Machine-learning estimates, not calculations

Task: estimate the ML-HSE06 result for a nearest-neighbor pair of P at a Se site and Ba at a W site in 2H-WSe2.
Answer: energy gain upon Ba_W(+1) + P_Se(-1) → Ba_W–P_Se(0) 0.94 eV

Q: What does estimated hybrid DFT (HSE06) give for S on Si's site next to vanadium (V, which isn't a vacancy) on Si's site in 4H-SiC in P63mc?
A: The pairing energy (S_Si²⁺ + vanadium_Si⁰ -> (S_Si-vanadium_Si)²⁺, positive means attraction) is 0.25 eV.

Q: What does estimated HSE06 give for a complex of a Nb atom occupying a Cu site and substitutional Nb on the Cu sublattice in cuprite Cu2O?
A: The association energy for Nb_Cu(+2) + Nb_Cu(+2) → Nb_Cu–Nb_Cu(+4) is -1.76 eV.

Task: estimate the ML-predicted HSE06 result for the Br_O-O_Al pair in theta-Al2O3.
Answer: charge-conserving binding energy for Br_O(+1) + O_Al(-3) → Br_O–O_Al(-2) 3.88 eV